Estimates, from a fitted model

# ML-estimated electron affinity χ [electronvolts]; ML-estimated volume modulus [GPa]; ML-estimated formation enthalpy [eV/atom]; ML-estimated volume per atom [Å^3]; ML-estimated Young's modulus [gigapascals]
ZnCd₄Se₃S₂, 4.45, 58, -0.78, 25.7, 52
CaSe₀.₅S₀.₅, 2.26, 56, -2.40, 24.6, 92
orthorhombic SnH₅CI₂.₂₁Br₀.₇₉N₂ (space group Amm2, No. 38), 3.98, 10.4, -0.32, 20.2, 14.1
F (space group Im-3m), 4.32, 3.93, -0.18, 15.47, 8.9
SnH₅CN₂Cl₃, 3.41, 11.2, -0.49, 15.35, 14.9
Cs₃Hg₂Br₇, 3.14, 12.6, -1.35, 38.7, 13.8
BaAg₂SiS₄, 3.51, 49.6, -1.06, 22.8, 48.6
Sr₃Bi₄Se₉, 4.16, 44.3, -1.03, 29.1, 58
Rb₄MnSe₄, 2.60, 17.8, -1.16, 35.6, 19.4
Sb₁.₂In₀.₈S₃, 4.20, 30.9, -0.45, 23.9, 40.9
Li₃Mg₂H₇, 1.33, 37.1, -0.33, 9.56, 76
OH6NGeBr3, 2.98, 13.3, -0.66, 15.77, 16.8
K0.75Cs0.25Br, 0.68, 14.5, -2.04, 38.7, 18.2
K₈Rb₃AgAs₄, 1.16, 16.4, -0.47, 35.7, 19.5
Hg₀.₉Sn₁.₁N₂, 4.60, 120, 0.23, 15.10, 136
As₀.₇₅O₀.₂₅, 3.88, 28.2, -0.46, 20.7, 49.0